Formula  Symmetry  Method  Fröhlich coupling constant α for holes
K6TiAg6Ge2S12  R3  ML-r2SCAN  3.11
AgTaMoO6  R3  ML-r2SCAN  3.5
LaAcN2  P-1  ML-r2SCAN  1.66
K2VMo7S16  P1  ML-r2SCAN  0.76
trigonal Ag2RaBaP2  P-3m1  ML-r2SCAN+rVV10 and r2SCAN  0.57
monoclinic Mn3Te2Se  Cc  ML-r2SCAN+rVV10 and r2SCAN  0.99
rhombohedral CrMnNa3O8  R3m  ML-r2SCAN  6.1
monoclinic Mo3NiZn2O11  C2/c  ML-r2SCAN  2.87
Sc2MoO5  P42/m  ML-r2SCAN+rVV10 and r2SCAN  3.4
orthorhombic yttrium oxyselenide  Ima2  ML-r2SCAN  2.33
monoclinic Y2Ca2O5  C2/m  ML-r2SCAN  4.2
Li5Cd6P9Br7Cl  C2/c  ML-r2SCAN  2.73
orthorhombic Ga2LaP3  Pmc21  ML-r2SCAN+rVV10 and r2SCAN  0.54
orthorhombic Mg3SrO4  Pmmm  ML-r2SCAN  5.1
cubic Zn2H10C9  Fm-3m  ML-r2SCAN  2.05
rhombohedral AlH2Br  R-3m  ML-r2SCAN+rVV10 and r2SCAN  1.66
triclinic RuP3  P-1  ML-r2SCAN  0.296
rhombohedral WTaNaO6  R3  ML-r2SCAN  4.5
rhombohedral NbTa3Li4O12  R3  ML-r2SCAN  4.6
cubic BBO  Fd-3m  ML-r2SCAN  7.1
hexagonal GaCa3Na3Sb4  P63mc  ML-r2SCAN+rVV10 and r2SCAN  0.74
monoclinic Sn2PdSr2O8  C2/m  ML-r2SCAN  4.8
TiZr2O6  P42/mnm  ML-r2SCAN  3.3
Ba2Sr4Zr3Pd3O18  P-4  ML-r2SCAN  4.1
tetragonal Mn2Mg3O5  I4/mmm  ML-r2SCAN  3.8
orthorhombic Ho7CsH21S21O2  Pmmn  ML-r2SCAN  4.3
tetragonal Cd2FeMgS4  I-42m  ML-r2SCAN+rVV10 and r2SCAN  2.10
cubic La2CaO4  Fd-3m  ML-r2SCAN  4.8
orthorhombic BiInO3  Pnma  ML-r2SCAN  3.8
cubic La2BaO4  Fd-3m  ML-r2SCAN  4.4
Na2ZrS3  C2/m  ML-r2SCAN+rVV10 and r2SCAN  2.38
rhombohedral SmTlSe2  R-3m  ML-r2SCAN+rVV10 and r2SCAN  1.18